Machine-learning estimates, not calculations

| compound | symmetry | case | theory | result |
|---|---|---|---|---|
| monoclinic Ga₂O₃ | - | Ga monovacancy paired with Ni at an interstitial site (V_Ga–Niᵢ) | ML-HSE06 | Eb (energy cost of separating the pair) for V_Ga (q = -2) + Niᵢ (q = +2) ⇌ (V_Ga-Niᵢ) (q = 0) 3.95 eV |
| monoclinic HfO₂ | - | P dopant on a Hf site paired with vanadium at an interstitial site | ML-predicted HSE06 | Eb (energy cost of separating the pair) for EF = Ev + Eg/2 0.63 eV |
| alpha-Al₂O₃ | R3̄c | Cu dopant on an Al site paired with a Zr dopant on an Al site (Cu_Al–Zr_Al) | ML-estimated HSE06 | Eb (energy cost of separating the pair) for neutral pair from neutral constituents 5.48 eV |
| 4H-SiC | - | H at an interstitial site paired with Na at an interstitial site (Hᵢ–Naᵢ) | ML-estimated HSE06 | Eb (energy cost of separating the pair) for p-type limit, EF = Ev -0.08 eV |